formula & space group & system & theory & isotropic surface stress f (tensile positive) [N/m] \\
\hline
FeCrN$_2$ & No. 194 & (10$\bar{1}$4) surface & ML-r²SCAN & 2.52 \\
aluminum monotelluride & No. 225 & (100) surface & ML-r²SCAN & 1.79 \\
Sr$_3$Rb$_2$Sc$_2$O$_5$S$_2$ & No. 139 & (103) surface & ML-r²SCAN & 0.67 \\
ScCo2In & Pmma & (100) surface & ML-r²SCAN & 1.39 \\
LiZrAs & No. 194 & (10$\bar{1}$1) surface & ML-r²SCAN & 1.18 \\
LaNiIn$_5$ & No. 123 & (112) surface & ML-r²SCAN & 1.70 \\
Ag$_4$HfSe$_4$ & No. 121 & (110) surface & ML-r2SCAN+rVV10 & 0.29 \\
TbNiIr & No. 216 & (100) surface & ML-r²SCAN & 1.59 \\
double perovskite Sr$_2$GdNbO$_6$ & - & (001) surface & ML-r²SCAN & 0.82 \\
cobalt mononitride & No. 62 & (011) surface & ML-r²SCAN & 1.31 \\
TaNb$_2$Fe$_3$ & No. 123 & (100) surface & ML-r²SCAN & 2.36 \\
AlSn$_2$Bi & No. 2 & (011) surface & ML-r2SCAN+rVV10 & 0.50 \\